C12H10N2O4S (space group P-1), H and S on each other's sites, charge: 0; ML-DFT-r2SCAN; defect formation energy E_form of a closely spaced antisite pair: 2.43 eV
Cs3KRb3NaMo4O16 (space group P-1), Mo migration by the vacancy mechanism, charge: 3, path: the easiest; ML-r²SCAN on a learned potential's paths; diffusion energy barrier: 1.67 eV
Mg2MoO4(SeO3) (space group P21); ML-DFT-r2SCAN; shear modulus: 28.0 GPa
ReZn2ZrCsO8 (space group C2); ML-DFT-r2SCAN; conduction-band effective mass: 2.72 m_0
Ti4CuN3 (space group P63/mmc); ML-DFT-r2SCAN; estimated band gap: 0.00 eV
Cd2TeSe (space group P-4m2), Cd migration by the interstitial mechanism, charge: 2, path: the easiest; ML-HSE06 on a learned potential's paths; diffusion energy barrier: 0.44 eV
LaPd2Bi2 (space group P21/m), (103) surface; ML-r²SCAN+rVV10; surface formation energy: 0.90 J/m²
Ag3KO2 (space group Ibam), at T = 300 K; ML-DFT-r2SCAN; isotopically pure lattice thermal conductivity: 1.47 W/m·K